## Cs3MnO4 in Pnma
ML-r2SCAN+U results
estimated band gap: 2.35 eV

## Ir2NbGa in C2/m
ML-r²SCAN results
estimated band gap: 0.00 eV

## Co3Mn4O10Cl2 in P-1
ML-r2SCAN+U+rVV10 results
estimated band gap: 1.10 eV

## YRuGaSb3 in P4/nmm
ML-r2SCAN+rVV10 results
estimated band gap: 0.00 eV

## Co2CTe3 in C2
ML-r2SCAN+rVV10 results
estimated band gap: 0.00 eV

## ThIn3 in P63/mmc
ML-r²SCAN results
estimated band gap: 0.00 eV

## Ca2Ru2Si2C in C2/m
ML-r²SCAN results
estimated band gap: 0.00 eV

## Ba4Sr2Ni6Ge6N3 in C2/m
ML-PBEsol results
estimated band gap: 0.00 eV